Q: What does ML-r2SCAN+rVV10 give for Ca1 Cu19 Mg1 Se10 Te3 V1 (P-1)?
A: The hole mass is 0.93 m_e.

Q: What does ML-DFT (r2SCAN) give for Au12 Cu3 Zr1 (P4/mmm)?
A: The plasma frequency is 4.92 eV.